Surrogate-model predictions

With surrogate r2SCAN+rVV10, we obtain for P6/mmm TiB2(0001) on Pnma LaRhO3(110) (remark: this method failed a lab check: work of separation) a work of separation (WoS) of 5.01 J/m2. With surrogate r2SCAN+rVV10, we obtain for anosovite-type Ta3N5(001) grown on tetragonal Cu2HgGeS4(110) a work of separation (WoS) of 1.05 J/m2.